# Estimates from a network trained on simulations for real and hypothetical materials

Q: What does ML-r2SCAN meta-GGA give for CuPdGeO2 (Cmc21)?
A: The 13 component of the elastic stiffness tensor in Voigt notation is 66 GPa.

Q: What does ML-r2SCAN meta-GGA give for tetragonal AgO4PZn (I-4)?
A: The 13 component of the elastic stiffness tensor in Voigt notation is 63 GPa.

Task: estimate the ML-r2SCAN meta-GGA result for triclinic Co3O10Rb5RhZn3 (P-1).
Answer: 13 component of the elastic stiffness tensor in Voigt notation 38 GPa

Task: estimate the ML-r2SCAN meta-GGA result for orthorhombic Ca8GdIn2Mg2Pt (Amm2).
Answer: 13 component of the elastic stiffness tensor in Voigt notation 19 GPa

Task: estimate the ML-r2SCAN meta-GGA result for Pr3Hf3N2O9F9 (Cmce).
Answer: 13 component of the elastic stiffness tensor in Voigt notation 56 GPa

Task: estimate the ML-r2SCAN meta-GGA result for Sc3AuZn2 (P4/mmm).
Answer: 13 component of the elastic stiffness tensor in Voigt notation 75 GPa

Q: What does ML-r2SCAN meta-GGA give for orthorhombic In9Yb3Zn2 (Immm)?
A: The 13 component of the elastic stiffness tensor in Voigt notation is 36 GPa.

Task: estimate the ML-r2SCAN+rVV10 result for rhombohedral Co3MgTe8 (R-3m).
Answer: 13 component of the elastic stiffness tensor in Voigt notation 24 GPa